Machine-learning estimates, not calculations

[ML-HSE06] 4H-SiC, substitutional S on the C sublattice paired with Sb replacing a C atom: binding energy (positive if they attract) (S_C(+1) + Sb_C(+1) → S_C–Sb_C(+2)) = -0.45 eV
[ML-HSE06] monoclinic HfO2, nitrogen substituting for oxygen beside silver replacing a hafnium atom: binding energy of the complex formed via Ag_Hf(-1) + N_O(+2) → Ag_Hf–N_O(+1) = 3.12 eV
[ML-estimated HSE06] wurtzite GaN, O at a site normally held by N with one W atom in place of a host Ga atom as its nearest neighbour: binding energy (positive if they attract) (O_N(+1) + W_Ga(+1) → O_N–W_Ga(+2)) = -0.44 eV
[ML-estimated HSE06] diamond cubic silicon (space group Fd-3m, #227), interstitial sodium atom adjacent to an interstitial vanadium atom: Eb (positive = bound) for (Na(i)–vanadium(i))^× from Na(i)^• + vanadium(i)^× + e⁻ = 0.57 eV
[ML-predicted HSE06] baddeleyite (ZrO2), W_Zr-N_i complex: energy gain upon W_Zr(-1) + N_i(-2) → W_Zr–N_i(-3) = 0.17 eV